Calculated results with some random noise added

[approximate HSE06] monoclinic hafnium(IV) oxide, N–F complex (N_O–Fᵢ) (remark: N_O–F_i(+3) can rearrange into a lower defect; the host may rearrange around N_O–F_i(+3); N_O–F_i can rearrange into a lower defect; F_i can rearrange into a lower defect): binding energy (positive if they attract) (N_O(+4) + F_i(-1) → N_O–F_i(+3)) = 2.29 eV
[approximate HSE06] 4H-carborundum in P6₃mc, Be–Mg complex (Be_Si–Mg_Si): binding energy (positive if they attract) (Be_Si(-1) + Mg_Si(0) → Be_Si–Mg_Si(-1)) = 0.17 eV
[approximate HSE06] bixbyite diindium trioxide, Ga–Zn complex (Ga_In–Zn_In): binding energy (positive if they attract) (between neutral defects) = 0.37 eV
[approximate HSE06] diamond cubic elemental silicon, Al–C complex (Al_Si–Cᵢ) (remark: Al_Si–C_i(+1) can rearrange into a lower defect; Al_Si–C_i can rearrange into a lower defect): binding energy (positive if they attract) (Al_Si(-1) + C_i(+1) + h⁺ → Al_Si–C_i(+1)) = 1.37 eV